A fitted model's guesses (not simulated directly).

compound, space group, case, method, remark, result
Zn2MnS3, "Imm2, No. 44", "Li_Zn center, at the allowed chemical potentials that minimize its formation energy", ML-r2SCAN with HSE06 band edges, further charges may be stable, formation energy ΔEf with the Fermi level at the center of the bandgap -0.2 eV
a-Al28.3Si13.3O36.8N21.6, -, -, ML-r2SCAN, a learned potential made the glass, estimated bandgap with tail states 3.3 eV
MgS0.9375Se0.0625/In0.8125Ga0.1875As on In0.625Al0.375As(001), -, -, ML-HSE06+SOC, this method failed a lab check, valence band offset (first layer relative to the second layer) -2.1 eV
Sc3RhO6, P21/m, (20-1) surface, ML-r2SCAN+rVV10, -, E_surf 1.5 J m⁻²
amorphous SiO2/HfO2 stack with an oxide layer whose cations are 75% tungsten and 25% indium, -, -, ML-r2SCAN, a learned potential made the glass; this method failed a lab check; the HfO2 is largely crystalline, threshold voltage shift -0.21 V
"cubic PtAl (100)/cubic SrCl2 (111), coincidence cell 2", -, -, ML-r2SCAN+rVV10 with HSE06 band edges, this method failed a lab check, n-SBH 2.7 eV
trigonal Ag2F (01-11)/rhombohedral TeO3 (12-32), -, -, ML-r2SCAN+rVV10 with HSE06 band edges, this method failed a lab check, n-SBH -0.1 eV
VSe2/monolayer MoSSe (S side down) contact, -, -, ML-r2SCAN+rVV10 with HSE06 band edges, this method failed a lab check, n-SBH 0.8 eV
S solute in Ta at 400 K, -, -, ML-r2SCAN, -, ΔG_seg (bulk → GB) -2.3 eV
(210) NiNbB2 surface, "Pnma, No. 62", -, ML-r2SCAN, -, chlorine adsorption energy calculated with the r²SCAN functional -1.8 eV
TiTh2Te6, "C2/m, No. 12", -, ML-r2SCAN+rVV10, -, estimated VBM–CBM gap 0.0 eV
Hf2ON2, "P1, No. 1", H_i center, "an ML model of the study of a defect (r2SCAN, against HSE06's band edges)", further charges may be stable, mid-gap defect formation energy in the most favourable chemical-potential limit 0.7 eV
Li2CuP, F-43m, -, ML-r2SCAN, -, optical dielectric constant calculated with r2SCAN 11
CdRb2P2O7, "P1, No. 1", temperature: 300, ML-r2SCAN, -, r2SCAN-BTE orientationally averaged lattice thermal conductivity at room temperature in the isotopically pure limit 0.8 W/m-K
V2B3/CdS (0001) interface, -, -, ML-r2SCAN, -, interface energy per unit area 1.5 J m⁻²
(0001) CoLa2Sr surface, "R3m, No. 160", -, ML-r2SCAN, -, E_surf 0.4 J m⁻²